Estimates, from a fitted model

Columns: ML-estimated C44 [GPa]; ML-estimated bulk modulus B [GPa]
Y0.43Zr0.57, 30, 62
Mn2.81Sn1.19, 49, 63
Si3Ni5, 67, 190
GaAsS4, 21, 22
ZrCd, 58, 90
Nb0.79Mo0.21 [Im-3m], 31, 190
Cs2BaSr2AsF13, 14, 36
TiAl3As5O19, 48, 59
CrVNi, 90, 190
Pt3Sb4.63Te2.37, 44, 110
Ni0.98Mn0.02O2H2, 33, 55
ScCo3, 57, 140
Rb4Mn3IBr9, 5.1, 16
Cd0.88Sn0.12, 12, 50
K4Nb3F19, 5.9, 18
TlBaF3, 12, 34